1. tetragonal Zr10Te2As15Se3 (space group P4/nmm): ML-r2SCAN shear modulus 55 GPa